Machine-learning estimates:

[ML-r2SCAN] Lu2In3GaAg6S12 (C2/m): highest phonon frequency = 335 cm-1
[ML-r2SCAN+U] NbAlO4 (C2/m): highest phonon frequency = 1040 cm-1